Estimates, from a fitted model

# ML-estimated formation enthalpy per atom [eV/atom]; ML-estimated modulus of compression [GPa]; ML-estimated thermal conductivity [W m⁻¹ K⁻¹]
Rb₃P₂Br₉ -1.1 12.9 0.473
SbP -0.04 42.0 9.2
CeTiS4 -1.8 68 1.12
CaHf₂F₁₀ -4.1 64 2.41
MgBi [Pbca] -0.25 36.7 6.4
Te₄SnCu₂Mn -0.27 46.2 2.25
Ca2Fe3Br10 -1.4 17.6 1.21
Cs10Hg3Cl16 -1.8 12.6 0.411
Tl2MnSiTe4 -0.33 21.8 0.51
ZrVInS2O12 -2.1 43.2 2.43
Cu₂GeO₃ [Cc] -1.2 77 2.33
FeIr₂ -0.07 276 33.9
gallium(II) oxide (GaO) -2.0 95 20.1
S3N 0.27 10.1 3.70
Al9Mn13 -0.26 110 15.1
La₃SrH₁₁ -0.62 56 2.81